Estimated by a model fitted to DFT

With ML-predicted HSE06, we obtain for Sn at a site normally held by Al directly beside the Hf-on-Al substitution in θ-Al2O3 in C2/m (remark: shallow levels aren't counted) a position of the -1/-2 level above the VBM of 6.05 eV.